Estimates, from a fitted model

For each compound: ML-estimated room-temperature thermal conductivity [W/(m K)]; ML-estimated indentation hardness [GPa]; ML-estimated linear thermal expansivity [10⁻⁶/K]; ML-estimated bulk modulus K [GPa]; ML-estimated Young's modulus [GPa]
CaFeTaO₅ = 3.80, 6.8, 8, 130, 160
KBeBi = 6.3, 2.08, 21, 28, 47
DyCl₅O₁₄ = 1.74, 1.47, 35, 21, 28
Na2IrF6 = 2.30, 2.85, 22, 36, 47
Ca0.95Sr0.05NaP = 2.61, 3.53, 20, 44, 72
Ca2.6622Zn0.2958Mn0.003Fe0.099Al1.94Si3O12 = 5.8, 13.5, 6.8, 160, 240
SrGa₄Te₇ = 0.68, 2.59, 13, 29, 41
PBiSe₄ = 1.01, 1.15, 15, 29, 33
Cu₂Rh₃BiS₈ (R-3m) = 1.91, 3.65, 9, 100, 90
MgFe₂S₄ (Cccm) = 3.87, 2.25, 12, 57, 64
Yb3Ga5O12 = 5.9, 13.8, 7.4, 180, 220
MnVS₃ = 2.48, 3.19, 15, 62, 90
KTb(TeO₄)₂ = 2.59, 4.75, 11, 80, 100
Cd₂Mo₂NSe₇ = 1.14, 1.98, 13, 29, 35
NaLaZr₂O₆ = 2.40, 8.8, 9, 140, 190
Na12In6Ge5S25 = 1.51, 1.91, 17, 28, 31
Ag₃GaB₂O₆ = 1.61, 5.4, 11, 110, 90
Yb₂W₄SeO₁₄ = 3.15, 7.0, 7.5, 90, 110
Na₀.₀₄Ag₀.₉₆Br = 0.57, 0.144, 34, 37, 23
Hg₆Bi₂Te₃Se₆ = 0.361, 0.69, 14, 32, 35
Na₂NiH₄O₄ (Pna2₁) = 2.60, 2.00, 22, 38, 58
LiY₀.₇₈Er₀.₂₂F₄ = 4.28, 2.70, 13, 80, 90
Cu₃NbO₂.₃₉Se₁.₆₁ = 2.08, 4.37, 11, 54, 71
Sc₀.₉₈Zr₀.₀₂F₃.₁ = 8.6, 2.69, -3.2, 62, 110